Estimated by a model fitted to DFT

Q: What does estimated r²SCAN+rVV10 give for P63/mmc Hf(10-11) on P21/c Co2Al9(101)?
A: The ideal work of separation (W_sep) is 3.64 J m-2.

Q: What does estimated r²SCAN+rVV10 give for P63/mmc Mg(0001) on I-42d AgAlSe2(103) (remark: this method failed a lab check: work of separation)?
A: The ideal work of separation (W_sep) is 0.99 J m-2.

Task: estimate the estimated r²SCAN+rVV10 result for Rh(111) on top of PbF₂(111) (remark: this method failed a lab check: a work of adhesion's change between two substrates).
Answer: separation work 0.92 J m-2

Task: estimate the estimated r²SCAN+rVV10 result for Pm-3m TbHg(110) on P6/mmm NbB2(10-11).
Answer: ideal work of separation (W_sep) 2.5 J m-2

Task: estimate the estimated r²SCAN+rVV10 result for bcc V(100)/tetragonal SnO₂(110) (remark: this method failed a lab check: work of separation).
Answer: ideal work of separation (W_sep) 3.33 J m-2

Task: estimate the estimated r²SCAN+rVV10 result for cubic Laves phase PrPt₂(100)/orthorhombic In₄Se₃(010) (remark: this method failed a lab check: work of separation).
Answer: ideal work of separation (W_sep) 1.53 J m-2

Task: estimate the estimated r²SCAN+rVV10 result for B2 TiRe(100)/tetragonal KGa₃(112) (remark: this method failed a lab check: work of separation).
Answer: ideal work of separation (W_sep) 3.1 J m-2

Q: What does estimated r²SCAN+rVV10 give for hexagonal Be(10-10)/tetragonal TiAl(101)?
A: The ideal work of separation (W_sep) is 3.41 J m-2.

Task: estimate the estimated r²SCAN+rVV10 result for tetragonal Hf₃Te₂(001)/cubic ZrC(100).
Answer: ideal work of separation (W_sep) 0.52 J m-2

Task: estimate the estimated r²SCAN+rVV10 result for monoclinic HfSe₃(001)/rhombohedral CuRhO₂(10-14).
Answer: ideal work of separation (W_sep) 0.26 J m-2

Task: estimate the estimated r²SCAN+rVV10 result for cubic ThN(100)/tetragonal BiOF(001) (remark: this method failed a lab check: work of separation).
Answer: ideal work of separation (W_sep) 1.8 J m-2

Task: estimate the estimated r²SCAN+rVV10 result for hexagonal BaAg₅(10-10)/cubic SrF₂(111) (remark: this method failed a lab check: work of separation).
Answer: ideal work of separation (W_sep) 0.46 J m-2

Task: estimate the estimated r²SCAN+rVV10 result for tetragonal TiSb₂(101)/CsCl-type NdZn(100).
Answer: ideal work of separation (W_sep) 2.33 J m-2

Task: estimate the estimated r²SCAN+rVV10 result for cubic Laves phase PrPt₂(100)/cubic GaAs(100) (remark: this method failed a lab check: work of separation).
Answer: ideal work of separation (W_sep) 2.75 J m-2

Task: estimate the estimated r²SCAN+rVV10 result for rhombohedral La₄Ti₃O₁₂(0001)/layered LiNbO₂(0001).
Answer: ideal work of separation (W_sep) 1.58 J m-2

Q: What does estimated r²SCAN+rVV10 give for rutile RuO₂(110)/bcc V(100)?
A: The ideal work of separation (W_sep) is 6.13 J m-2.

Q: What does estimated r²SCAN+rVV10 give for Fm-3m TaC(100) on I4/mcm Fe2B(001)?
A: The ideal work of separation (W_sep) is 3.72 J m-2.

Task: estimate the estimated r²SCAN+rVV10 result for hexagonal LiO(10-12)/orthorhombic Na₂PtO₂(010).
Answer: ideal work of separation (W_sep) 1.54 J m-2

Q: What does estimated r²SCAN+rVV10 give for I-4 Cu2ZnSnS4(001) on Pm-3m TlBr(100)?
A: The ideal work of separation (W_sep) is 0.53 J m-2.

Task: estimate the estimated r²SCAN+rVV10 result for trigonal Te(10-10)/cubic Ge(111).
Answer: ideal work of separation (W_sep) 0.84 J m-2

Task: estimate the estimated r²SCAN+rVV10 result for tetragonal WSi₂(001)/orthorhombic P(010) (remark: this method failed a lab check: work of separation).
Answer: ideal work of separation (W_sep) 0.96 J m-2

Q: What does estimated r²SCAN+rVV10 give for C40 NbGe₂(10-10)/fcc Cu(111)?
A: The ideal work of separation (W_sep) is 2.57 J m-2.

Task: estimate the estimated r²SCAN+rVV10 result for CsCl-type PrHg(110)/orthorhombic YFeO₃(001) (remark: this method failed a lab check: work of separation).
Answer: ideal work of separation (W_sep) 2.28 J m-2

Q: What does estimated r²SCAN+rVV10 give for Pm-3m ThRh3(100) on I4/mmm Ba3In2O6(001) (remark: this method failed a lab check: work of separation)?
A: The ideal work of separation (W_sep) is 2.03 J m-2.

Task: estimate the estimated r²SCAN+rVV10 result for P63mc MgTe(10-10) on Fm-3m MgS(100).
Answer: ideal work of separation (W_sep) 0.39 J m-2

Q: What does estimated r²SCAN+rVV10 give for K(110) on top of HfGeO₄(001) (remark: this method failed a lab check: a work of adhesion's change between two substrates)?
A: The separation work is 0.73 J m-2.

Q: What does estimated r²SCAN+rVV10 give for rock-salt InTe(110)/fcc Co(111)?
A: The ideal work of separation (W_sep) is 1.91 J m-2.

Q: What does estimated r²SCAN+rVV10 give for aragonite-type LaBO₃(011)/rhombohedral Ba₃As₂O₈(0001)?
A: The ideal work of separation (W_sep) is 1.16 J m-2.

Q: What does estimated r²SCAN+rVV10 give for monoclinic LuTaO₄(010)/rhombohedral RbLuS₂(0001)?
A: The ideal work of separation (W_sep) is 0.34 J m-2.

Q: What does estimated r²SCAN+rVV10 give for tetragonal PdHg(110)/cubic GaP(110) (remark: this method failed a lab check: work of separation)?
A: The ideal work of separation (W_sep) is 1.21 J m-2.

Task: estimate the estimated r²SCAN+rVV10 result for Pm-3m HfRu(110) on Fm-3m ZrN(100).
Answer: ideal work of separation (W_sep) 2.93 J m-2

Q: What does estimated r²SCAN+rVV10 give for orthorhombic BaPdS₂(110)/orthorhombic SrN₆(001)?
A: The ideal work of separation (W_sep) is 0.33 J m-2.